Estimates, from a fitted model

compound | ML-estimated energy of formation [eV/atom]
Mn3Nb2: -0.15
Tl3AgN6O11: -0.31
Na9Ta4Mo3Br3O19: -2.4
AsF3: -2.2
ScP2: -1.0
Tb2Ti12Co2O29: -3.2
HfMo3 [Pm-3m]: -0.12
Ce2Ta: 0.01
In3Ca2: -0.50
Co2Se [P-62m]: -0.17
BaN13: 0.27
K4Te2PI15: -0.65
AsCuS2: -0.27
Rb3SmCl6: -2.4
VCuAg3O5: -1.1
MoMg3O6: -2.7
CuI2: -0.23
SeF4: -1.7
CaSi7P10: -0.36
La5Sn3: -0.79
MnZnMoO6: -1.9
DyOF [R-3m]: -4.2
MnW7: 0.02